Estimated by a model fitted to DFT

- monoclinic ordered Hf0.5Zr0.5O2 (Pc, #7), Co at an interstitial site adjacent to a Si-on-Hf substitution, an ordered alloy: ML-predicted HSE binding energy (positive if they attract) (Si_Hf(-1) + Co_i(0) → Si_Hf–Co_i(-1)) 1.24 eV
- ferroelectric orthorhombic hafnium(IV) oxide, W-on-Hf substitution adjacent to a Mn-on-Hf substitution: ML-estimated HSE binding energy (positive if they attract) (Fermi level at mid-gap) 0.82 eV
- diamond cubic elemental silicon, Cu at an interstitial site adjacent to a substitutional Te atom: estimated HSE binding energy (positive if they attract) (Te_Si(+1) + Cu_i(+1) → Te_Si–Cu_i(+2)) -0.11 eV
- monoclinic zirconium(IV) oxide, Zr vacancy adjacent to an O vacancy: ML-predicted HSE binding energy (positive if they attract) (v_O(+2) + v_Zr(-4) → v_O–v_Zr(-2)) 3.08 eV
- bixbyite diindium trioxide (Ia-3, #206), O self-interstitial adjacent to a S-on-O substitution: surrogate HSE binding energy (positive if they attract) (S_O(+2) + O_i(0) → S_O–O_i(+2)) 1.98 eV
- 4H-carborundum, vanadium at an interstitial site adjacent to a Pt-on-Si substitution: ML-HSE binding energy (positive if they attract) (Pt_Si(-1) + vanadium_i(+2) → Pt_Si–vanadium_i(+1)) 2.48 eV
- ZrSiO4 (I41/amd), Al on Si's site next to S on O's site: ML-estimated HSE binding energy (positive if they attract) (Al_Si(-1) + S_O(+2) → Al_Si–S_O(+1)) 1.31 eV
- β-trisilicon tetranitride, O at an interstitial site adjacent to a Sr-on-Si substitution: ML-HSE binding energy (positive if they attract) (Sr_Si(-2) + O_i(0) → Sr_Si–O_i(-2)) 1.3 eV